Neural-network predictions for known or invented materials (not simulated directly)

hexagonal TaS2(0001) on top of tetragonal Cu2ZnGeS4(103) by ML-r²SCAN+rVV10 with HSE06 band edges (remark: this method failed a lab check) -> electron barrier height 1.01 eV
CrNb2S4 [C2/m], (100) surface by ML-r2SCAN -> E_vac − EF 3.82 eV
NiGa2O4 [Cm] by ML-r²SCAN+U -> hole effective mass mh* 4.2 m₀
In0.125Al0.5Ga0.375As/ZnSe0.8125Te0.1875 on GaAs(110) by ML-HSE06+SOC (remark: this method failed a lab check) -> band offset VBM(In0.125Al0.5Ga0.375As) − VBM(ZnSe0.8125Te0.1875) 0.43 eV
fcc Pt(111) on top of cubic Na2S(110), coincidence cell 2 by ML-r²SCAN+rVV10 with HSE06 band edges (remark: this method failed a lab check) -> electron barrier height 0.99 eV
Sr2La7Y [Immm] by ML-r2SCAN -> bulk modulus K 20.8 GPa
CaHo2ZrN4 [I4/mmm] by ML-HSE06 (remark: 4f levels left out) -> estimated Eg 0.89 eV
SrAl2As3HO12 [P21/c], (100) surface by ML-r2SCAN -> ionisation energy 7.58 eV